Values estimated by a neural network for known or invented materials (not simulated directly):

Crystal & Space group & System & Theory & Remark & Result \\
\hline
triclinic HfZrO$_4$(001) [baddeleyite (001)]/ZnGa$_2$O$_4$(100), coincidence cell 2 & - & - & ML-r2SCAN+rVV10 with HSE06 band edges & - & band offset VBM(HfZrO$_4$) − VBM(ZnGa$_2$O$_4$) 0.5 eV \\
In$_4$YLi$_3$(11-23) surface & R-3m & - & ML-r2SCAN meta-GGA & - & workfunction 3.6 eV \\
Pt$_9$Rh$_3$Y$_4$(100) surface & Pm-3m & - & ML-r2SCAN meta-GGA & - & surface energy per unit area 1.9 J m-2 \\
Hf$_2$Au$_2$Ca & I4/mmm & - & ML-r2SCAN meta-GGA & - & plasma energy 3.7 eV \\
Si$_{59}$Ge$_{22}$Se$_{19}$ glass & - & - & ML-r2SCAN meta-GGA & a learned potential made the glass & dielectric constant κ (static) 14 \\
ZnMnZrHf$_7$O$_{19}$ & P1 & - & ML-r2SCAN meta-GGA & - & ε$_∞$ 5.2 \\
SrSiP$_2$O$_8$(001) surface & C2/m & from the bulk band edges & ML-HSE06 hybrid DFT & - & VBM depth below vacuum 5.1 eV \\
P63/mmc La(0001) on Cmce KO(110) & - & - & ML-r2SCAN+rVV10 & this method failed a lab check & work of separation (WoS) 2.1 J m-2 \\
BaPb2F6 & Immm & - & ML-r2SCAN+U and HSE06 & - & ε(0) 22 \\
TiO$_2$-Ta$_2$O$_5$ glass (molar ratio 82.4:17.6) & - & - & ML-r2SCAN with HSE06's shift & a learned potential made the glass; this method failed a lab check & estimated Tauc optical gap 4.1 eV \\
NiLaIO$_6$ & P312 & Ni/La site exchange, charge: 0 & ML-r2SCAN meta-GGA & - & energy required to interchange two atoms on nearby lattice sites 3.4 eV \\
URbO$_3$F & P2$_1$/m & - & ML-r2SCAN meta-GGA & - & electron effective mass 24 m₀ \\
PtSn(10-10)/Ge$_2$ON$_2$(100) interface & - & - & ML-r2SCAN+rVV10 with HSE06 band edges & this method failed a lab check & electron injection barrier 2.2 eV \\
C$_{12}$H$_{14}$SN$_4$O$_6$ & P-1 & - & ML-r2SCAN+rVV10 & - & electron effective mass 9 m₀ \\
Zr2Ga on F-terminated diamond(111) & - & - & ML-r2SCAN with HSE06 band edges & this method failed a lab check & electron injection barrier 0.4 eV \\
TlScP2S6 & P21/c & - & ML-r2SCAN meta-GGA & - & enthalpy of formation -0.9 eV/atom \\
In$_5$TiSc(102) surface & P4/mmm & - & ML-r2SCAN meta-GGA & - & surface energy per unit area 0.8 J m-2 \\
PtNi$_9$ & P4/m & - & ML-r2SCAN meta-GGA & - & plasma energy 6.0 eV \\
C & P6$_3$/mmc & dilute Sc impurity & ML-r2SCAN+rVV10 & - & solution energy E$_{sol}$ (elemental solute reference) 5.1 eV \\
Sr2Co(SeO3)2Br2 & P21/c & - & ML-r2SCAN+U and HSE06 & - & ε(0) 10 \\
Mg$_2$Cu/6H-SiC(000-1) contact & - & - & ML-r2SCAN meta-GGA & - & γ$_{int}$ 1.4 J m-2 \\
amorphous ZrO$_2$ covered by La$_3$Si, interfacial oxygen 7 nm⁻² & - & - & ML-r2SCAN meta-GGA & a learned potential made the glass & work of separation W$_{sep}$ without relaxation 3.8 J m-2 \\
YO & Fddd & - & ML-r2SCAN meta-GGA & - & bulk modulus B$_0$ 85 GPa \\
Ca3Ti2O7 & Cmc21 & F on O's site & an ML model of the study of a defect (r2SCAN, against HSE06's band edges) & further charges may be stable & E$_{form}$ (mid-gap Fermi level, growth conditions favoring the defect) -2.0 eV \\
Zr$_3$V$_6$NiGeBi$_2$(011) surface & Pmn2$_1$ & - & ML-r2SCAN meta-GGA & - & workfunction 3.8 eV \\
Nb$_2$O$_3$(111) surface & P4/m & - & ML-r2SCAN meta-GGA & - & surface energy per unit area 1.3 J m-2 \\
Ag$_2$MgCaSr$_2$S$_3$O$_3$ & P2$_1$/c & - & ML-r2SCAN meta-GGA & - & estimated E$_{gap}$ 0.3 eV \\
Sr$_3$GeO(100)/tetragonal PtO$_2$(100), coincidence cell 2 & - & - & ML-r2SCAN+rVV10 with HSE06 band edges & - & band offset VBM(Sr$_3$GeO) − VBM(PtO$_2$) 1.4 eV \\
Cd2EuSbO6 & Pc & - & ML-HSE06 hybrid DFT & - & estimated E$_{gap}$ 3.0 eV \\
amorphous Cu57N34Zr9 & - & - & ML-r2SCAN meta-GGA & a learned potential made the glass; the modulus is about 15% above a fully relaxed glass's & Young's modulus (Y) 79 GPa \\
Sc16AuGe11 & P-4 & - & ML-r2SCAN meta-GGA & - & plasma energy 1.2 eV \\
Au$_2$Zr$_3$LiN & Fd-3m & - & ML-r2SCAN meta-GGA & - & estimated E$_{gap}$ 0.0 eV \\